Estimates, from a fitted model

Table. ML-estimated thermal conductivity [W m⁻¹ K⁻¹].
C2TeO2: 3.3
cesium hexafluorotantalate: 1.1
NaDy3TaAl5O15: 2.5
YbNiP: 12
Li2HfMoS6: 1.6
LiBiSe2: 0.8
CdSnPAs: 4.5
rhombohedral Tl3SbSe3 [R3m]: 0.32
AgLaTe2: 0.9
SrNi(SiO3)2: 3.8
ytterbium iron garnet (Yb3Fe5O12): 5.3
CsTe2Bi: 0.57
LiFeSe2: 4.4
Ni0.2Ir0.8: 64
LiY0.9Er0.1F4: 4.7
Na7TaI2O11: 1.0
ScGeTe3: 1.5
NdNi4N12: 8
neodymium pyrogermanate: 2.2
Ba0.01Sr0.99N2: 4.0
arsenic trifluoride: 1.3